compound, symmetry, functional, direct absorption onset at α = 1 μm⁻¹ [eV]
Tc2PCl13, P21/m, ML-r2SCAN+rVV10 shifted to the HSE06 gap, 2.84
PbSnO₃, R3̄, ML-r2SCAN shifted to the HSE06 gap, 4.03
TlScUSe3, Cmcm, ML-r2SCAN+rVV10 shifted to the HSE06 gap, 1.54
HfSb2Ag2F12, R-3m, ML-r2SCAN+rVV10 shifted to the HSE06 gap, 4.97
CaCdGa4O8, Imm2, ML-r2SCAN shifted to the HSE06 gap, 3.97
CoMnFe₄O₈, F4̄3m, ML-r2SCAN+U shifted to the HSE06 gap, 2.45
C7H19ClN2, P21, ML-r2SCAN+rVV10 shifted to the HSE06 gap, 7.01
Na2Y2Bi4Te9Se, P21/m, ML-r2SCAN+rVV10 shifted to the HSE06 gap, 1.69
Ac2BrF5, Immm, ML-r2SCAN shifted to the HSE06 gap, 6.94
Mn2H3CdCl2N3S, P21/c, ML-r2SCAN+rVV10 shifted to the HSE06 gap, 3.70
C₁₈H₁₃ClN₂O₂, P1̄, ML-r2SCAN+rVV10 shifted to the HSE06 gap, 3.36
Rb3YBi2S6, C2/m, ML-r2SCAN+rVV10 shifted to the HSE06 gap, 3.23